Learned estimates of DFT results for real and hypothetical materials.

lanthanum scandium oxide (space group Pnma) was studied in ML-r²SCAN shifted to the HSE06 gap, where its birefringence at 589 nm equals 0.036. LaMnRuC2 (space group I-4m2) was studied in ML-r2SCAN, where its magnetisation equals 0.401 T. Fe3Zr4Si (space group Pmm2) was studied in ML-r2SCAN, where its reflectance (550 nm) equals 54.6 %. Ce2SeO5 (space group Pnnm) was studied in ML-r2SCAN, where its electron density of states mass equals 11.9 m_e.